Estimated by a model fitted to DFT

crystal	symmetry	system	functional	remark	result
alpha-Al2O3	-	silver on the aluminum site paired with a Cl_O substitution	ML-estimated HSE06	-	binding energy of the complex formed via Ag_Al(+1) + Cl_O(+1) → Ag_Al–Cl_O(+2) 0.82 eV
bixbyite In2O3	-	Ag substituting for In in the first coordination shell of the Li_In substitutional defect	ML-estimated HSE06	shallow levels aren't counted	thermodynamic +2/+1 level above the valence band 0.12 eV
alpha-quartz SiO2	P3221	Sc on Si's site next to interstitial vanadium (V, which isn't a vacancy)	ML-estimated hybrid DFT (HSE06)	-	association energy for Sc$_{\mathrm{Si}}^{1-}$ + vanadium$_{\mathrm{i}}^{0}$ → (Sc$_{\mathrm{Si}}$–vanadium$_{\mathrm{i}}$)$^{1-}$ (> 0 is attractive) 0.63 eV
monoclinic HfO2	P21/c	Lu substituting for Hf immediately neighbouring P substituting for O	surrogate HSE06	shallow levels aren't counted	transition level above valence band (+2/+1) 2.64 eV
monoclinic ZrO2	-	complex of Ba replacing a Zr atom and an extra, interstitial Li atom	estimated HSE06	-	binding energy when E_F lies at mid-gap 0.64 eV
BN	F-43m	Ru(i)^0, zinc-blende	ML-estimated r2SCAN	-	energy barrier for diffusion (excluding formation) 1.96 eV
zinc-blende SiGe	F-43m	interstitial Ni next to interstitial vanadium (V, which isn't a vacancy), an ordered alloy	surrogate DFT-HSE06	shallow levels aren't counted	(+/0) charge transition level above the VBM 0.8 eV
CuAu-I ordered InGaAs2	P-4m2	one Al atom in place of a host In atom paired with Te at a site normally held by As at nearest-neighbour distance, an ordered alloy	ML-estimated HSE06	-	fixed-charge binding energy for Al_In(0) + Te_As(+1) → Al_In–Te_As(+1) -0.04 eV
β-Ga2O3	C2/m	Na at an interstitial site immediately neighbouring one N atom in an interstitial position	surrogate HSE06	shallow levels aren't counted	+1/0 charge-state transition energy above the VBM 2.22 eV
GaP	F-43m	Sb migration by the interstitial mechanism, zinc-blende, charge +1	ML-predicted r2SCAN	-	hopping barrier for long-range diffusion 0.89 eV
2H-WSe2	P63/mmc	Ti substituting for W next to Ti replacing a W atom	surrogate HSE06	-	charge-neutral pair binding energy 0.11 eV
Hf0.5Zr0.5O2 in hafnia's polar orthorhombic form, with Hf and Zr in alternate (001) planes	-	complex of substitutional Ca on the Zr sublattice and Lu in place of one Zr atom	ML-HSE06	shallow levels aren't counted	thermodynamic charge transition level (+1/0) from the valence band 0.59 eV
zinc-blende CdTe	-	interstitial N beside Ta at a Cd site	surrogate HSE06	-	association energy for Ta_Cd(+1) + N_i(+1) → Ta_Cd–N_i(+2) 0.01 eV
C	Fd-3m	one Fe atom in an interstitial position adjacent to Be substituting for C	ML-HSE06	-	binding energy of the pair in charge state +2 4.27 eV
4H-SiC	-	Au on C's site next to Ti on Si's site	ML-HSE06	-	complex binding energy for total charge -2 1.12 eV
rutile GeO2	P42/mnm	As_Ge-Mn_i pair	estimated HSE06	shallow levels aren't counted	(+2/+1) level measured from the valence band maximum 2.55 eV
ZB InP	-	C at an interstitial site next to Zn at a site normally held by In	estimated HSE06	-	binding energy (positive if they attract) (Zn_In(-1) + C_i(+2) → Zn_In–C_i(+1)) 1.4 eV
β-Si3N4	-	Hf_Si-La_Si complex	ML-predicted HSE06	-	binding energy for E_F pinned at the valence band's top 0.51 eV
Si	Fd-3m	Ti migration by the interstitial mechanism, diamond-cubic, charge -1	surrogate HSE06	-	migration enthalpy 1.74 eV
rutile SnO2	-	As on O's site next to S on O's site	surrogate HSE06	-	neutral complex dissociation energy 0.67 eV
w-AlN	-	nearest-neighbour pair of a single Sn atom replacing Al and the Ca_Al substitutional defect	surrogate HSE06	shallow levels aren't counted	ε(+2/+1) referenced to the valence band edge 0.11 eV
tetragonal SrTiO3	-	I substituting O and migrating via a O vacancy carrying total charge +3	ML-predicted r2SCAN	-	migration energy 1.27 eV
bulk 2H-WS2	-	Sr atom occupying a W site next to Sr substituting for W	ML-HSE06	shallow levels aren't counted	0/-1 thermodynamic level (from VBM) 0.87 eV
zinc-blende ZnTe	-	interstitial Ge atoms, q = +1	estimated HSE06	-	kinetic barrier to long-range diffusion 0.68 eV
wurtzite ZnO	-	S on O's site next to interstitial N	ML-estimated HSE06	shallow levels aren't counted	+2/+1 level, VBM-referenced 0.57 eV
BeO	P63mc	Ta atom at an interstitial site carrying total charge 0, wurtzite	ML-HSE06	-	migration barrier 1.8 eV
wurtzite GaN	-	Na on Ga's site next to S on N's site	ML-HSE06	-	binding energy (positive if they attract) (Na_Ga(-1) + S_N(+1) → Na_Ga–S_N(0)) 0.95 eV